Machine-learning estimates, not calculations

## Pmn21 Ag3PSe4(010)/R-3m RbHoS2(0001) stack
surrogate r²SCAN+rVV10 results
ideal work of separation (W_sep): 0.31 J m-2

## P4/nmm ZrS(001)/I4/mmm In(110) stack
surrogate r²SCAN+rVV10 results
ideal work of separation (W_sep): 0.82 J m-2